Surrogate-model predictions for real and hypothetical materials (not first-principles results)

[ML-DFT-r2SCAN] Ti4SnC2As (space group P-6m2): predicted band gap = 0.00 eV
[ML-DFT-r2SCAN] cubic Ba4Zn3Al4Si16 (110) surface (space group P-43n): surface energy = 0.88 J/m2
[ML-HSE06 + spin-orbit coupling] GaAs0.375P0.625/AlAs0.9375P0.0625 on In0.4375Ga0.5625P(001) (remark: this method failed a lab check): electron barrier from the first layer into the second = -0.20 eV
[an ML model of the study of a defect (r2SCAN, against HSE06's band edges)] trigonal Mg3Ga2As2P2 (space group P3m1), Ag-on-Ga substitution (remark: further charges may be stable): defect's formation energy in mid-gap, under the growth that favours it = 0.91 eV
[ML-r2SCAN+rVV10] glassy SiSrAlON (31.7 at.% Si, 4.7 at.% Sr, 2.7 at.% Al, 38.4 at.% O and 22.5 at.% N) (remark: a learned potential made the glass): formation energy = -2.27 eV/atom
[ML-r2SCAN+U] NiFeO(AsO4) (space group Pnma), (100) surface, from the bulk band edges: ionization energy = 8.38 eV
[ML-DFT-r2SCAN] monoclinic K2Ag2VMo3Se12 (100) surface (space group P2_1/c): ionization energy = 4.63 eV
[ML-r2SCAN+rVV10] rhombohedral Ag4Sn11Sb3Te12 (space group R-3m): shear modulus = 22.4 GPa
[ML-DFT-HSE06] trigonal NiPd2In6 (space group P-31m): predicted band gap = 0.00 eV
[ML-HSE06 + spin-orbit coupling] Al0.375Ga0.625As0.875Sb0.125/InP interface (substrate: InP(001)) (remark: this method failed a lab check): hole barrier from the first layer into the second = 0.52 eV
[ML-DFT-r2SCAN] triclinic AsTeSe (01-2) surface (space group P1), from the bulk band edges: ionization energy = 5.02 eV
[an ML model of a dielectric-dependent hybrid + spin-orbit coupling] BiGaxSc1−xO3 (x = 0.75)/Ba0.5Sr0.5Hf0.25Ti0.75O3 interface (substrate: KTaO3(001)) (remark: this method failed a lab check): hole barrier from the first layer into the second = 0.79 eV
[ML-r2SCAN+rVV10] monoclinic BaAl2P2 (001) surface (space group P2_1/m): ionization energy = 2.80 eV
[ML-DFT-r2SCAN] cubic Ir (space group Fm-3m), isolated Bi solute atom: heat of solution from its element = 2.98 eV
[an ML model of the study of adsorption in HSE06 (starting from r2SCAN's structures)] tetragonal HfNbMo2 (101) surface (space group P4/mmm): adsorption energy of CO by HSE06 = -2.82 eV
[ML-DFT-r2SCAN] glassy tellurium niobium boron oxide (Nb/(Te+Nb+B) = 0.32, B/(Te+Nb+B) = 0.04) (remark: a learned potential made the glass): static dielectric constant = 25.0